Rough figures, taken from calculations and perturbed at random

Calculations on F on O's site next to Sc on Hf's site in HfZrO4 in Pc (an ordered alloy) with approximate HSE06 yield a binding energy (positive if they attract) (F_O(+1) + Sc_Hf(-1) → F_O–Sc_Hf(0)) of 0.6 eV.
With approximate HSE06, we obtain for the Mg–N complex (Mg_Hf–N_O) in ferroelectric orthorhombic HfO2 a binding energy (positive if they attract) (Mg_Hf(-1) + N_O(+3) → Mg_Hf–N_O(+2)) of 3.19 eV.
With approximate HSE06, we obtain for interstitial Ca diffusion in cubic ZnTe in F-43m (zinc-blende, q = +2) a migration barrier (in all three dimensions) of 1.38 eV.
Calculations on the Hf–N complex (Hf_Al–N_O) in corundum (Al2O3) with approximate HSE06 yield a binding energy (positive if they attract) (Hf_Al(+1) + N_O(-1) → Hf_Al–N_O(0)) of 0.82 eV.
With approximate HSE06, we obtain for the Ge–Si complex (Ge_Y–Si_Y) in C-type Y2O3 a transition level above valence band (+2/0) of 3.5 eV.
With approximate HSE06, we obtain for the vacancy–vacancy complex (V_Mg–V_O) in rock-salt MgO a binding energy (positive if they attract) (v_Mg(-2) + v_O(+2) → v_Mg–v_O(0)) of 2.9 eV.
With approximate HSE06, we obtain for the Sb–Zn complex (Sb_Sn–Zn_Sn) in tetragonal rutile SnO2 a binding energy (positive if they attract) (Sb_Sn(+1) + Zn_Sn(-2) → Sb_Sn–Zn_Sn(-1)) of 0.99 eV.
Calculations on the S–N complex (S_Si–N_i) in diamond cubic Si in Fd-3m with approximate HSE06 yield a binding energy (positive if they attract) (S_Si(+1) + N_i(0) → S_Si–N_i(+1)) of 1.79 eV.
Calculations on Ta-vacancy-assisted migration of Ta-site Ga in cubic TaC in Fm-3m (rock-salt) with approximate r2SCAN (remark: The lowest form has the vacancy as far from the guest as the definition allows, so they may repel, and be kept together only by the definition) yield a migration barrier (in all three dimensions) of 4.98 eV.
Calculations on the Ge–Cu complex (Ge_Si–Cu_i) in α-quartz SiO2 in P3_221 with approximate HSE06 yield a binding energy (positive if they attract) (Fermi level at the valence band's top) of 0.18 eV.
With approximate HSE06, we obtain for F on O's site next to Hf on Ge's site in alpha-quartz GeO2 in P3121 a binding energy (positive if they attract) (Fermi level at the host's own trapped hole's level) of -0.34 eV.
With approximate HSE06, we obtain for As on Si's site next to interstitial H in zinc-blende SiGe in F-43m (an ordered alloy) (remark: As_Si–H_i can rearrange into a lower defect) a binding energy (positive if they attract) (As_Si(+1) + H_i(+1) → As_Si–H_i(+2)) of -0.28 eV.
Calculations on the Li–O complex (Li_Al–O_N) in wurtzite AlN with approximate HSE06 yield a binding energy (positive if they attract) (Fermi level at the valence band's top) of 0.52 eV.
Calculations on vanadium substituting for Si neighboring a C interstitial in 4H-SiC with approximate HSE06 yield a transition level above valence band (+3/+2) of 0.16 eV.
With approximate r2SCAN, we obtain for interstitial Na diffusion in cubic InP in F-43m (zinc-blende, q = +1) a migration barrier (in all three dimensions) of 0.57 eV.
With approximate HSE06, we obtain for the B–Be complex (B_N–Be_B) in h-BN in P6_3/mmc a binding energy (positive if they attract) (B_N(0) + Be_B(0) → B_N–Be_B(0)) of 2.3 eV.
Calculations on As on C's site next to interstitial H in C in Fd-3m with approximate HSE06 (remark: As_C–H_i(+2) is lower with its parts further apart) yield a transition level above valence band (+2/+1) of 1.09 eV.
With approximate HSE06, we obtain for the vacancy–H complex (V_Be–H_i) in alpha-BeO a binding energy (positive if they attract) (v_Be(-1) + H_i(+1) → v_Be–H_i(0)) of 3.13 eV.
With approximate HSE06, we obtain for F on O's site next to interstitial F in monoclinic ZrO2 in P21/c (remark: F_O–F_i can rearrange into a lower defect) a transition level below conduction band (0/-1) of 0.18 eV.
With approximate HSE06, we obtain for the In–N complex (In_Zn–N_O) in B4 ZnO a binding energy (positive if they attract) (Fermi level at the conduction band's bottom) of 0.92 eV.
With approximate HSE06, we obtain for the K–N complex (K_Sn–N_O) in alpha-SnO in P4/nmm a binding energy (positive if they attract) (between neutral defects) of -0.43 eV.
Calculations on O-vacancy-assisted migration of O-site N in tetragonal ZrSiO4 in I4_1/amd (zircon-type, q = -1) with approximate HSE06 (remark: At the highest saddle the closed shell isn't the lowest electronic state) yield a migration barrier (in all three dimensions) of 4.36 eV.
Calculations on the F–vacancy complex (F_O–V_N) in sinoite (Si2N2O) with approximate HSE06 (remark: F_O–v_N(0) can rearrange into a lower defect; F_O–v_N can rearrange into a lower defect) yield a transition level above valence band (0/-1) of 4.42 eV.
Calculations on the Ca–F complex (Ca_Ga–F_i) in hexagonal GaN with approximate HSE06 (remark: Ca_Ga–F_i(0) can rearrange into a lower defect; Ca_Ga–F_i can rearrange into a lower defect; F_i can rearrange into a lower defect) yield a binding energy (positive if they attract) (Ca_Ga(-1) + F_i(+1) → Ca_Ga–F_i(0)) of 1.09 eV.
Calculations on Si vacancy in HfSiO4 in I41/amd with approximate HSE06 (remark: v_Si(0) can rearrange into a lower defect; v_Si can rearrange into a lower defect) yield a transition level below conduction band (0/-1) of 5.1 eV.
Calculations on the C–Ge complex (C_O–Ge_Ga) in monoclinic Ga2O3 with approximate HSE06 yield a binding energy (positive if they attract) (C_O(0) + Ge_Ga(+1) → C_O–Ge_Ga(+1)) of 0.94 eV.